Machine-learning estimates, not calculations

## SiGe, ordered as zinc blende (the real alloy is random), Zn on Si's site next to interstitial F
ML-predicted HSE06 results
binding energy associated with Zn_Si(-1) + F_i(+1) → Zn_Si–F_i(0): 0.69 eV

## rhombohedral YOF, interstitial Be, q = +2
ML-predicted r2SCAN results
rate-limiting migration barrier: 0.99 eV

## beta-Ga2O3 (space group C2/m), first-neighbour pair formed by an extra H atom between lattice sites and Se at a site normally held by O
ML-HSE06 results
remark: shallow levels aren't counted
(+3/+1) level measured from the valence band maximum: 1.12 eV

## monoclinic HfO2 (space group P21/c), Si on the Hf site beside a Cd_Hf substitution
ML-estimated HSE06 results
defect-pair binding energy for Cd_Hf(-1) + Si_Hf(0) → Cd_Hf–Si_Hf(-1): 0.87 eV

## InGaZnO4 (space group P2/m), Mg_In-F_i pair, an ordered alloy
ML-estimated HSE06 results
remark: shallow levels aren't counted
0/-1 level, VBM-referenced: 0.96 eV

## wurtzite AlN, Mn on Al's site next to a vacancy of Al
ML-estimated HSE06 results
remark: shallow levels aren't counted
transition level above valence band (-1/-2): 2.49 eV

## rhombohedral LaAlO3 (space group R-3c), Ta occupying one Al site and substitutional Ca on the La site side by side
ML-HSE06 results
remark: shallow levels aren't counted
position of the +1/0 level above the VBM: 4.58 eV

## SiC (space group P63mc), Nb_C with a neighbouring V_C carrying total charge -2, 4H
estimated r2SCAN results
migration energy: 4.03 eV

## anatase TiO2, nearest-neighbour pair of a vacancy on the Ti sublattice and a single C interstitial
ML-estimated HSE06 results
binding energy associated with v_Ti(-2) + C_i(+4) → v_Ti–C_i(+2): 3.42 eV

## Hf0.5Zr0.5O2 in hafnia's polar orthorhombic form, with Hf and Zr in alternate (001) planes, C_O-Na_Zr complex
ML-predicted HSE06 results
remark: shallow levels aren't counted
transition level below conduction band (+1/-1): 2.02 eV

## wurtzite GaN (space group P63mc), Li_i interstitial beside a N vacancy
ML-estimated HSE06 results
remark: shallow levels aren't counted
position of the +1/0 level above the VBM: 2.41 eV

## wurtzite ZnO, complex of indium at a zinc site and a zinc atom at an interstitial site
ML-predicted HSE06 results
complex binding energy, In_Zn(+1) + Zn_i(+2) + 2 e⁻ → In_Zn–Zn_i(+1): -0.5 eV

## wurtzite BeO, complex of the Zr-on-Be substitution and the F_i defect at nearest-neighbour separation
surrogate HSE06 results
binding energy of the neutral pair: 5.83 eV

## garnet Y3Al5O12, interstitial Pd atom in the 0 charge state
estimated r2SCAN results
diffusion barrier: 0.49 eV

## bulk 2H-MoS2, F on the S sublattice directly beside substitutional B on the Mo site
ML-predicted HSE06 results
remark: shallow levels aren't counted
0/-1 thermodynamic level below the CBM: 1.15 eV

## beta-Si3N4, Fe on Si's site next to Nb on Si's site
ML-predicted HSE06 results
remark: shallow levels aren't counted
-1/-2 level relative to the VBM: 4.28 eV

## monoclinic ZrO2, strontium at a zirconium site paired with a chromium atom at an interstitial site
estimated HSE06 results
remark: shallow levels aren't counted
thermodynamic -2/-3 level above the valence band: 5.15 eV

## Si2N2O, -1 state of interstitial Cu atoms, orthorhombic
ML-r2SCAN results
energy barrier for diffusion (excluding formation): 0.41 eV

## bixbyite In2O3 (space group Ia-3), complex of Sn in place of one In atom and an extra, interstitial Cl atom
surrogate HSE06 results
binding energy (positive if they attract) (Sn_In(+1) + Cl_i(+1) → Sn_In–Cl_i(+2)): -0.45 eV

## alpha-quartz SiO2 (space group P3221), complex of B replacing a Si atom and K in place of one Si atom
estimated HSE06 results
energy gain upon B_Si(-1) + K_Si(0) → B_Si–K_Si(-1): 2.27 eV

## fluorite CaF2, N_F-F_i complex
surrogate HSE06 results
fixed-charge binding energy for N_F(-1) + F_i(-1) → N_F–F_i(-2): -0.18 eV

## zinc-blende InP (space group F-43m), nearest-neighbour pair of La occupying one In site and one Li atom in place of a host In atom
surrogate HSE06 results
remark: shallow levels aren't counted
0/-1 charge-state transition energy above the VBM: 0.26 eV

## rutile SnO2, Cr_i defect in the first coordination shell of the Fe_i defect
ML-estimated HSE06 results
remark: shallow levels aren't counted
location of ε(+4/+3) above the valence band edge: 1.27 eV

## zinc-blende GaP (space group F-43m), nearest-neighbour pair of the Sn-on-Ga substitution and an extra Mn atom between lattice sites
surrogate HSE06 results
remark: shallow levels aren't counted
ε(+2/+1) − E_V: 0.86 eV

## zinc-blende GaAs, one Mo atom in place of a host Ga atom in the first coordination shell of substitutional Cu on the Ga site
estimated HSE06 results
remark: shallow levels aren't counted
energy of the -1/-2 transition above the valence band top: 1.27 eV

## silicon, Se on Si's site next to interstitial Mn
ML-predicted HSE06 results
remark: shallow levels aren't counted
+1/0 charge-state transition energy above the VBM: 1.05 eV

## CdTe (space group F-43m), selenium migration by the interstitial mechanism, zinc-blende, charge +2
ML-r2SCAN results
migration enthalpy: 0.71 eV

## α-Al2O3 (space group R-3c), Se_O-K_i pair
ML-estimated HSE06 results
binding energy for Se_O(+2) + K_i(+1) → Se_O–K_i(+3): -0.43 eV

## ZnS (space group F-43m), 0 state of Si on the Zn site paired with a Zn vacancy, zinc-blende
surrogate r2SCAN results
migration enthalpy: 2.14 eV

## zircon-type ZrSiO4, Ni at an interstitial site and Al occupying one Si site on neighbouring sites
ML-HSE06 results
reaction energy gain for Al_Si(0) + Ni_i(+3) → Al_Si–Ni_i(+3): 1.01 eV

## hafnon, HfSiO4, Na on Hf's site next to Sr on Si's site
ML-estimated HSE06 results
remark: shallow levels aren't counted
(0/-1) level measured from the valence band maximum: 1.33 eV

## zinc-blende AlAs, C_As-Mg_Al complex
estimated HSE06 results
remark: shallow levels aren't counted
transition level above valence band (-1/-2): 0.2 eV